Surrogate-model predictions

theta-aluminum oxide, Kᵢ–Cᵢ | ML-estimated HSE (remark: shallow levels aren't counted) | (+2/+1) defect level above the top of the valence band 2.55 eV
MgO (space group Fm-3m), Mn migration by the interstitial mechanism, rock-salt, charge +3 | ML-r²SCAN | migration barrier 0.96 eV
α-quartz silicon dioxide (space group P3₂21, No. 154), P_O–Br_O | ML-HSE (remark: shallow levels aren't counted) | (+2/+1) defect level above the top of the valence band 1.96 eV
hexagonal lanthana, C_O–C_La | ML-predicted HSE (remark: shallow levels aren't counted) | (-3/-5) defect level above the top of the valence band 4.66 eV
4H-silicon carbide (space group P6₃mc, No. 186), Fᵢ–V_C | ML-HSE | E_bind for V_C[+1] + Fᵢ[-1] ⇌ (V_C–Fᵢ)[0] (isolated defects minus complex) 2.56 eV
ordered Hf₀.₅Zr₀.₅O₂ (space group Pc, No. 7), Crᵢ–P_O, an ordered alloy | ML-predicted HSE (remark: shallow levels aren't counted) | (+5/+3) defect level above the top of the valence band 2.05 eV
bixbyite scandia (space group Ia-3, No. 206), Sc-vacancy-assisted migration of Sc-site Mn, +1 charge state | ML-estimated HSE | migration barrier 2.65 eV
gallium(III) phosphide, Ru interstitial migration, neutral | surrogate r²SCAN | migration barrier 0.93 eV
o-hafnia (space group Pca2₁, No. 29), Oᵢ–As_O | ML-HSE | E_bind for neutral pair from neutral constituents (isolated defects minus complex) 2.38 eV
boron nitride (space group F-43m, No. 216), Li_B–Cl_N | ML-HSE | E_bind for Cl_N[+2] + Li_B[-1] ⇌ (Cl_N–Li_B)[+1] (isolated defects minus complex) 3.03 eV
silicon, Mnᵢ–Cuᵢ | ML-predicted HSE | E_bind for Cuᵢ[0] + Mnᵢ[0] ⇌ (Cuᵢ–Mnᵢ)[0] (isolated defects minus complex) 0.87 eV
zircon-type ZrSiO₄, V_Zr–Hf_Si | ML-HSE (remark: shallow levels aren't counted) | (+2/+1) defect level below the bottom of the conduction band 6.09 eV
ceria (CeO2) (space group Fm-3m), N on O's site next to Nb on Ce's site | ML-estimated HSE (remark: shallow levels aren't counted) | acceptor ionization energy (0/-1) 3.34 eV
gallium(III) nitride, Ge interstitial migration, neutral | ML-predicted r²SCAN | migration barrier 1.12 eV
α-quartz germania, Hᵢ–Ca_Ge | ML-estimated HSE (remark: shallow levels aren't counted) | (+2/+1) defect level below the bottom of the conduction band 5.11 eV
zinc-blende GaAs (space group F-43m), Sn on Ga's site next to Ta on Ga's site | ML-HSE | E_bind for Sn_Ga[+1] + Ta_Ga[+1] ⇌ (Sn_Ga–Ta_Ga)[+2] (isolated defects minus complex) -0.23 eV
beta-gallium(III) oxide (space group C2/m, No. 12), Oᵢ–S_O | surrogate HSE | E_bind for neutral pair from neutral constituents (isolated defects minus complex) 0.58 eV
beta-silicon nitride (space group P6₃/m, No. 176), Y_Si–Hf_Si | ML-predicted HSE | E_bind for Hf_Si[-1] + Y_Si[-1] ⇌ (Hf_Si–Y_Si)[-2] (isolated defects minus complex) -0.24 eV
IGZO (space group P2/m, No. 10), Y_Ga–Li_In, an ordered alloy | ML-predicted HSE | E_bind for Li_In[0] + Y_Ga[0] ⇌ (Li_In–Y_Ga)[0] (isolated defects minus complex) 0.51 eV
monoclinic zirconium dioxide (space group P2₁/c, No. 14), S interstitial migration, neutral | ML-estimated HSE | migration barrier 1.82 eV
zinc telluride, Ta_Zn–Al_Zn | ML-HSE | E_bind for Al_Zn[+1] + Ta_Zn[0] ⇌ (Al_Zn–Ta_Zn)[+1] (isolated defects minus complex) 0.11 eV
CaF2 (space group Fm-3m), Y migration by the vacancy mechanism, fluorite-type, on Ca's site, paired with a vacancy of Ca, charge -1 | ML-predicted HSE | migration barrier 2.77 eV
titanium mononitride, N-vacancy-assisted migration of N-site Zn | surrogate r²SCAN | migration barrier 4.21 eV
bixbyite indium(III) oxide, Ca_In–Be_In | ML-estimated HSE (remark: shallow levels aren't counted) | (0/-1) defect level below the bottom of the conduction band 1.09 eV
rhombohedral perovskite LAO, Sn_Al–Sc_Al | ML-predicted HSE (remark: shallow levels aren't counted) | (+2/+1) defect level above the top of the valence band 0.06 eV
rutile TiO2 (space group P42/mnm), Ga on O's site next to Hf on Ti's site | estimated HSE (remark: shallow levels aren't counted) | (0/-1) defect level below the bottom of the conduction band 0.8 eV
diamond (carbon), Mnᵢ–Be_C | ML-HSE (remark: shallow levels aren't counted) | acceptor ionization energy (0/-1) 3.23 eV
zincblende Si₀.₅Ge₀.₅, Nᵢ–P_Si, an ordered alloy | surrogate HSE | E_bind for Fermi energy at mid-gap (isolated defects minus complex) 0.71 eV
α-stannous oxide (space group P4/nmm, No. 129), Zn_Sn–Ta_Sn | estimated HSE (remark: shallow levels aren't counted) | acceptor ionization energy (0/-1) 0.26 eV
molybdenite (molybdenum disulphide) (space group P6₃/mmc, No. 194), Zr_Mo–Ti_Mo | ML-estimated HSE (remark: shallow levels aren't counted) | (-1/-2) defect level above the top of the valence band 0.17 eV
hafnium orthosilicate (space group I4₁/amd, No. 141), Fᵢ–Ba_Si | ML-predicted HSE (remark: shallow levels aren't counted) | (+1/0) defect level above the top of the valence band 1.25 eV
aluminum nitride, I_N–Ge_Al | ML-HSE | E_bind for Ge_Al[-1] + I_N[0] ⇌ (Ge_Al–I_N)[-1] (isolated defects minus complex) 1.35 eV